Neural-network predictions for known or invented materials

compound	space group	theory	bulk modulus [GPa]
rhombohedral CaGeTe2	R-3m	ML-r2SCAN+rVV10	47.4
orthorhombic MgCrB14	Imma	ML-DFT-r2SCAN	212
tetragonal SrFe2P4	I4/mmm	ML-DFT-r2SCAN	107
orthorhombic AgHg2GaS4	Pmn21	ML-r2SCAN+rVV10	64